Machine-learning estimates for materials that may not exist.

Crystal; Space group; Method; ħω_p (max) [eV]
LaHfZn₃; P1; ML-DFT (r2SCAN); 2.92